Within ML-r2SCAN, ordered Rb0.5Li0.5LaO2 (Cmcm, #63) is found to have a static permittivity of 18.7. KTlBiF6 (P31c) was studied in ML-r2SCAN, where its static permittivity equals 17.9. HfK4S4 (P-1, #2) was studied in ML-r2SCAN and r2SCAN+rVV10, where its static permittivity equals 6.20. MgTeSe4 (Pbcn, #60) was studied in ML-r2SCAN, where its static permittivity equals 18.2.